Zn2Si7P2O (P-4m2) / ML-HSE / formation energy per atom -0.37 eV per atom
ScTiCu (P-62m) / ML-r²SCAN / formation energy per atom -0.09 eV per atom
NdRePO (P4/nmm) / ML-r²SCAN / formation energy per atom -1.96 eV per atom
Fe4CoBi2 (I4/mcm) / ML-r²SCAN / formation energy per atom 0.18 eV per atom
CeCdPa2O8 (I-4m2) / ML-r²SCAN / formation energy per atom -3.46 eV per atom
CsNaMnO2 (Cccm) / ML-r2SCAN+U / formation energy per atom -1.67 eV per atom
ZrNb3S6 (P6322) / ML-r²SCAN / formation energy per atom -1.50 eV per atom
RuAg2 (Fm-3m) / ML-r²SCAN / formation energy per atom 0.26 eV per atom
K4Li5Ti2Tl4Ga3F30 (P-1) / ML-r2SCAN+rVV10 / formation energy per atom -3.07 eV per atom
Ca16HfMn7O32 (Pm) / ML-PBE0 / formation energy per atom -2.68 eV per atom
Ag3BaF8 (Pm-3m) / ML-r²SCAN / formation energy per atom -1.98 eV per atom
TaMnNb8B2Mo (I4mm) / ML-r²SCAN / formation energy per atom -0.21 eV per atom
Sc4OsCl4 (C2/c) / ML-r²SCAN / formation energy per atom -1.70 eV per atom
HfNbInC (P-6m2) / ML-r²SCAN / formation energy per atom -0.67 eV per atom
yttrium aluminum monoclinic (P21/c) / ML-r2SCAN+rVV10 / formation energy per atom -3.73 eV per atom
ScHf3C2S2 (P3m1) / ML-r²SCAN / formation energy per atom -1.52 eV per atom